Machine-learning estimates, not calculations

Calculations on the F_i-Ga_i pair in wurtzite GaN with ML-predicted HSE06 (remark: shallow levels aren't counted) yield a ε(+2/0) above the valence band maximum of 2.57 eV.
Calculations on the Ag_Al-Zn_Al complex in α-Al2O3 with estimated HSE06 (remark: shallow levels aren't counted) yield a transition level above valence band (0/-1) of 1.08 eV.
Calculations on substitutional N on the Te site as a nearest neighbour of As substituting for Te in zinc-blende CdTe (F-43m) with ML-HSE06 (remark: shallow levels aren't counted) yield a 0/-2 ionization level above the VBM of 0.56 eV.
With ML-HSE06, we obtain for the Mn_Al-Li_i pair in wurtzite AlN (P63mc) (remark: shallow levels aren't counted) a 0/-1 level relative to the VBM of 5.53 eV.
With surrogate HSE06, we obtain for Y on Si's site next to interstitial Fe in β-Si3N4 (remark: shallow levels aren't counted) a 0/-1 level, VBM-referenced of 3.74 eV.
Calculations on the Sb_Al-V_La pair in rhombohedral perovskite LaAlO3 with estimated HSE06 (remark: shallow levels aren't counted) yield a -1/-3 ionization level above the VBM of 4.27 eV.
With surrogate HSE06, we obtain for the Zn_B-V_B pair in h-BN (P63/mmc) (remark: shallow levels aren't counted) a position of the -2/-3 level above the VBM of 4.68 eV.
With estimated HSE06, we obtain for a vacancy of Mg next to a vacancy of O in MgO (Fm-3m) (remark: shallow levels aren't counted) a position of the -1/-2 level above the VBM of 5.05 eV.
Calculations on Ga substituting for P and substitutional Si on the In site side by side in zinc-blende InP with ML-estimated HSE06 (remark: shallow levels aren't counted) yield a ε(+1/0) above the valence band maximum of 0.56 eV.
With ML-predicted HSE06, we obtain for a complex of a N_O substitution and Ti replacing a Ga atom in crystalline InGaZnO4, with Ga and Zn ordered in rows (remark: shallow levels aren't counted) a ε(+6/+5) − E_V of 0.24 eV.
With ML-predicted HSE06, we obtain for Al substituting for Si and an interstitial N atom side by side in zinc-blende SiGe (an ordered alloy) (remark: shallow levels aren't counted) a ε(-1/-2) above the valence band maximum of 1.02 eV.
Calculations on a single O atom replacing Zr immediately neighbouring Li occupying one Zr site in m-ZrO2 with ML-estimated HSE06 (remark: shallow levels aren't counted) yield a transition level above valence band (-2/-3) of 2.08 eV.
With estimated HSE06, we obtain for a complex of a Sc_Hf substitution and Ta in place of one Hf atom in monoclinic HfO2 (P21/c) (remark: shallow levels aren't counted) an energy of the 0/-1 transition above the valence band top of 4.79 eV.
Calculations on the V_Ti defect paired with the P_O substitutional defect at nearest-neighbour distance in anatase TiO2 with ML-estimated HSE06 (remark: shallow levels aren't counted) yield a location of ε(+5/+3) above the valence band edge of 1.64 eV.
With estimated HSE06, we obtain for a complex of the Nb_Si substitutional defect and the O_C substitutional defect at nearest-neighbour separation in 4H-SiC (remark: shallow levels aren't counted) a ε(0/-1) − E_V of 2.68 eV.
Calculations on N occupying one O site as a nearest neighbour of substitutional Mg on the Zn site in wurtzite ZnO (P63mc) with ML-HSE06 (remark: shallow levels aren't counted) yield a ε(0/-1) above the valence band maximum of 1.56 eV.
With ML-HSE06, we obtain for a complex of the P-on-Ge substitution and the La-on-Ge substitution at nearest-neighbour separation in α-quartz GeO2 (P3121) (remark: shallow levels aren't counted) a thermodynamic +2/+1 level above the valence band of 0.68 eV.
Calculations on the nearest-neighbour pair of an interstitial C atom and the K_i defect in β-Ga2O3 with ML-predicted HSE06 (remark: shallow levels aren't counted) yield a E(+3/+2) − E_VBM of 2.01 eV.
With ML-predicted HSE06, we obtain for a nearest-neighbor pair of a vacant In site and a Mn_In substitution in CuAu-type InGaAs2 (an ordered alloy) (remark: shallow levels aren't counted) a location of ε(0/-1) above the valence band edge of 0.13 eV.
With ML-predicted HSE06, we obtain for a sulfur atom at an interstitial site beside fluorine on the sulfur site in 2H-WS2 (remark: shallow levels aren't counted) a ε(+1/0) referenced to the valence band edge of 0.4 eV.
With surrogate HSE06, we obtain for the 1NN complex of an interstitial Fe atom with a single Li interstitial in orthorhombic Si2N2O (remark: shallow levels aren't counted) a +1/-1 thermodynamic level (from VBM) of 4.86 eV.
Calculations on the B_Hf-Be_Hf complex in HfZrO4 (Pc) (an ordered alloy) with ML-predicted HSE06 (remark: shallow levels aren't counted) yield a ε(+2/+1) referenced to the valence band edge of 0.69 eV.
Calculations on nitrogen substituting for oxygen paired with an Y_Si substitution in α-quartz SiO2 with ML-estimated HSE06 (remark: shallow levels aren't counted) yield a thermodynamic charge transition level (+3/+2) from the valence band of 0.46 eV.
Calculations on substitutional Nb on the Ce sublattice next to Si replacing a Ce atom in fluorite CeO2 with surrogate HSE06 (remark: shallow levels aren't counted) yield a location of ε(0/-1) above the valence band edge of 3.36 eV.